Estimated by a model fitted to DFT

estimated HSE06 run on theta-Al2O3, Sr substituting for Al as a nearest neighbour of C at a site normally held by O (remark: shallow levels aren't counted) finished: E(+4/+3) − E_VBM = 0.91 eV
ML-predicted HSE06 run on bixbyite Y2O3, Cl occupying one O site immediately neighbouring a single Y vacancy (remark: shallow levels aren't counted) finished: 0/-2 thermodynamic level (from VBM) = 1.93 eV
ML-HSE06 run on monoclinic HfO2, 1NN complex of Ba occupying one Hf site with a single N interstitial (remark: shallow levels aren't counted) finished: transition level above valence band (+1/0) = 1.65 eV
ML-HSE06 run on silicon, Re on the Si site beside a Ge_Si substitution (remark: shallow levels aren't counted) finished: transition level above valence band (+3/+2) = 0.23 eV
ML-estimated HSE06 run on rutile SnO2 [P42/mnm], C_O-Lu_Sn complex (remark: shallow levels aren't counted) finished: transition level for +3/+1 relative to the VBM = 1.97 eV
ML-estimated HSE06 run on low quartz (SiO2), nearest-neighbor pair of a K interstitial and a missing O atom (remark: shallow levels aren't counted) finished: transition level for 0/-1 relative to the VBM = 6.39 eV
ML-predicted HSE06 run on 4H-SiC, one Cr atom in an interstitial position and Sn on the C sublattice on neighbouring sites (remark: shallow levels aren't counted) finished: location of ε(0/-1) above the valence band edge = 3.06 eV
ML-estimated HSE06 run on ZrSiO4 [I41/amd], single P atom replacing O directly beside W on the Zr sublattice (remark: shallow levels aren't counted) finished: (-2/-3) level measured from the valence band maximum = 6.37 eV
estimated HSE06 run on beta-Ga2O3 [C2/m], nearest-neighbour pair of a single La atom replacing Ga and a single Te atom replacing O (remark: shallow levels aren't counted) finished: transition level above valence band (+5/+4) = 0.45 eV
surrogate HSE06 run on zinc-blende GaAs, Fe-on-Ga substitution in the first coordination shell of the Te_As substitutional defect (remark: shallow levels aren't counted) finished: E(+1/0) − E_VBM = 0.11 eV
ML-estimated HSE06 run on cuprite Cu2O, Fe on Cu's site next to a vacancy of O (remark: shallow levels aren't counted) finished: ε(0/-1) − E_V = 2.01 eV
surrogate HSE06 run on fluorite CaF2, Cd in place of one Ca atom paired with a Si atom occupying a Ca site (remark: shallow levels aren't counted) finished: transition level for +3/+2 relative to the VBM = 0.69 eV
estimated HSE06 run on baddeleyite (ZrO2), Mn replacing a Zr atom paired with a Si_Zr substitution (remark: shallow levels aren't counted) finished: transition level above valence band (-1/-2) = 2.83 eV
ML-HSE06 run on zinc-blende SiGe, B replacing a Si atom next to Be in place of one Ge atom, an ordered alloy (remark: shallow levels aren't counted) finished: transition level above valence band (-2/-3) = 0.38 eV
ML-predicted HSE06 run on HfZrO4 [Pc], W substituting for Hf paired with substitutional C on the Zr site at nearest-neighbour distance, an ordered alloy (remark: shallow levels aren't counted) finished: energy of the +2/+1 transition above the valence band top = 3.31 eV
estimated HSE06 run on β-Si3N4, substitutional Ga on the Si site and the Li-on-Si substitution on neighbouring sites (remark: shallow levels aren't counted) finished: thermodynamic -2/-3 level above the valence band = 2.46 eV
surrogate HSE06 run on bixbyite In2O3, single K atom replacing In directly beside an interstitial F atom (remark: shallow levels aren't counted) finished: E(0/-1) − E_VBM = 0.97 eV
ML-HSE06 run on hexagonal La2O3, I on the O sublattice as a nearest neighbour of substitutional Na on the La site (remark: shallow levels aren't counted) finished: energy of the -1/-3 transition above the valence band top = 5.03 eV
estimated HSE06 run on wurtzite GaN, As on N's site next to Te on N's site (remark: shallow levels aren't counted) finished: E(+3/+2) − E_VBM = 0.53 eV
surrogate HSE06 run on cubic ZnS, first-neighbour pair formed by one H atom in an interstitial position and Fe at a site normally held by Zn (remark: shallow levels aren't counted) finished: ε(+1/-1) referenced to the valence band edge = 2.2 eV
surrogate HSE06 run on Si2N2O [Cmc21], Ag_Si-Sc_Si pair (remark: shallow levels aren't counted) finished: transition level above valence band (+1/0) = 0.31 eV
ML-estimated HSE06 run on diamond, N at a site normally held by C immediately neighbouring Ga occupying one C site (remark: shallow levels aren't counted) finished: ε(-1/-2) referenced to the valence band edge = 5.23 eV
ML-estimated HSE06 run on 2H-WS2, V_W vacancy next to interstitial copper (remark: shallow levels aren't counted) finished: thermodynamic -2/-3 level above the valence band = 1.5 eV
ML-HSE06 run on zinc-blende AlAs, substitutional Si on the Al sublattice paired with Ta replacing an Al atom (remark: shallow levels aren't counted) finished: E(+1/0) − E_VBM = 2.07 eV
ML-HSE06 run on HfSiO4 [I41/amd], one Sc atom in place of a host Hf atom with a single Fe atom replacing Si as its nearest neighbour (remark: shallow levels aren't counted) finished: position of the +1/0 level above the VBM = 0.89 eV
ML-predicted HSE06 run on bixbyite Sc2O3, V_O defect and substitutional W on the Sc site side by side (remark: shallow levels aren't counted) finished: position of the -1/-3 level above the VBM = 5.23 eV
surrogate HSE06 run on rutile TiO2, nearest-neighbor pair of a Zr_Ti substitution and a Sc_Ti substitution (remark: shallow levels aren't counted) finished: 0/-1 charge-state transition energy above the VBM = 0.33 eV
surrogate HSE06 run on crystalline InGaZnO4, with Ga and Zn ordered in rows, one Fe atom in place of a host Ga atom adjacent to Ti at a site normally held by In (remark: shallow levels aren't counted) finished: +2/+1 level, VBM-referenced = 0.09 eV
surrogate HSE06 run on wurtzite AlN, interstitial Co atom and Y at a site normally held by Al side by side (remark: shallow levels aren't counted) finished: (+3/+2) level measured from the valence band maximum = 0.19 eV
ML-HSE06 run on 2H-WSe2 [P63/mmc], single As atom replacing Se with the N-on-Se substitution as its nearest neighbour (remark: shallow levels aren't counted) finished: 0/-1 ionization level above the VBM = 0.46 eV
ML-estimated HSE06 run on bulk 2H-MoS2, Ag_Mo-Nb_Mo pair (remark: shallow levels aren't counted) finished: energy of the 0/-1 transition above the valence band top = 0.22 eV
estimated HSE06 run on diamond-cubic Ge [Fd-3m], S at a site normally held by Ge and P on the Ge sublattice side by side (remark: shallow levels aren't counted) finished: +1/-1 ionization level above the VBM = 0.74 eV